# Approximate values from a learned model for real and hypothetical materials (not calculations)

When K3GaTe3 (P2_1/c) is calculated with ML-DFT-r2SCAN, the ε∞ is 4.45.
We ran ML-DFT-r2SCAN on the Al3Rh/a-SiO2 interface (remark: a learned potential made the glass) and found that its work of separation W_sep without relaxation is 0.75 J/m^2.
When Sr2La4Nb2V5Se4O5 (P4/mmm) is calculated with ML-DFT-HSE06, the estimated electronic band gap is 0.00 eV.
When Zn8CuAu2 (Immm) is calculated with ML-DFT-r2SCAN, the shear modulus is 26.8 GPa.
When Zn(0001) on YVO4(100) (zircon structure) is calculated with ML-r2SCAN+rVV10 with HSE06 band edges, the n-type Schottky barrier is 0.29 eV.
When NaICl4 (C2/c) is calculated with ML-r2SCAN+rVV10, the Tr(κL)/3 of the isotopically pure material at 300 K (BTE, r2SCAN functional) is 0.73 W/(m·K).
We ran ML-HSE06 + spin-orbit coupling on the SiGe (Ge content 65.625%)/SiGe (Ge content 84.375%) heterojunction, strained to Si0.65625Ge0.34375 (001) (remark: this method failed a lab check) and found that its conduction band lineup (Si0.15625Ge0.84375 measured from Si0.34375Ge0.65625) is 0.08 eV.
We ran ML-r2SCAN+rVV10 on a (010)-oriented C6H10ClNO surface (C2/c) (from the bulk band edges) and found that its ionization energy is 6.14 eV.
We ran ML-r2SCAN+rVV10 on Pm-3m LaB6(111) on P63mc MgTe(10-10) (remark: this method failed a lab check) and found that its work of separation (WoS) is 0.57 J/m^2.
When the (061) surface of LuMnGe2 (Cmmm) is calculated with ML-DFT-r2SCAN, the electron work function is 4.00 eV.
When Ba7Zn5Cu21P14 (I4/mmm) is calculated with ML-DFT-r2SCAN, the ρ(300 K) is 52 uOhm cm.
When calcium vacancy diffusion in Li4CaO3 (R-3m) (ion charge: 3, path: the easiest) is calculated with ML-HSE06 on a learned potential's paths, the migration energy is 1.48 eV.
We ran ML-DFT-r2SCAN on Ca3IrCu (Pmmn) and found that its bulk modulus B0 is 40.7 GPa.
We ran ML-r2SCAN+rVV10 on La8SnGe5 (I-4) and found that its heat of formation is -0.97 eV/atom.
We ran ML-DFT-r2SCAN on a (011)-oriented VMo surface (Cmmm) and found that its electron work function is 3.95 eV.
When Ta4Mo3Fe (Pmmm) is calculated with ML-r2SCAN, from the Fermi surface, the average unscreened plasma frequency is 5.09 eV.